| compound | symmetry | method | enthalpy of formation [eV/atom] |
|---|---|---|---|
| MoO$_{4}$Sr | C2 | ML-HSE06 | -2.53 |